Task: estimate the ML-r2SCAN meta-GGA result for a (100)-oriented surface of Ca2Bi2O2Te3 in C2/m, no. 12.
Answer: ionisation energy 4.90 eV

Task: estimate the ML-r2SCAN+rVV10 result for the (001) surface of Sr3BeO4 in Pnma.
Answer: ionisation energy 3.78 eV

Task: estimate the ML-r2SCAN+U+rVV10 result for a (101)-oriented surface of NiCoO2 in P2_1/m, no. 11.
Answer: ionisation energy 4.89 eV

Task: estimate the ML-r2SCAN meta-GGA result for a (110)-oriented surface of Rb2Te2O7 in C2/m, no. 12.
Answer: ionisation energy 6.09 eV

Task: estimate the ML-r2SCAN meta-GGA result for a (001)-oriented surface of ordered K0.5Na0.5C in Pmmn, no. 59.
Answer: ionisation energy 3.65 eV

Q: What does ML-r2SCAN+rVV10 give for a (100)-oriented surface of Cd(Ge6H6PO2)Br·H2O in C2/c, no. 15?
A: The ionisation energy is 5.40 eV.

Task: estimate the ML-r2SCAN+rVV10 result for a (0001)-oriented surface of rubidium aluminate (RbAlO2) in R-3m, no. 166.
Answer: ionisation energy 1.86 eV

Task: estimate the ML-r2SCAN meta-GGA result for the (100) surface of Rb2ZnSiS4 in C2/c.
Answer: ionisation energy 4.67 eV

Q: What does ML-r2SCAN+rVV10 give for a (001)-oriented surface of CaMgCl4 in I4_1/a, no. 88?
A: The ionisation energy is 8.21 eV.

Q: What does ML-r2SCAN+rVV10 give for a (110)-oriented surface of BaEr2PtO5 in Pnma, no. 62 (remark: 4f levels left out)?
A: The ionisation energy is 3.27 eV.

Task: estimate the ML-r2SCAN+rVV10 result for a (010)-oriented surface of Cs2HfTe3 in P2_1/c, no. 14.
Answer: ionisation energy 3.06 eV

Task: estimate the ML-r2SCAN meta-GGA result for the (010) surface of NaSrZnSiS4Br in Ima2.
Answer: ionisation energy 6.17 eV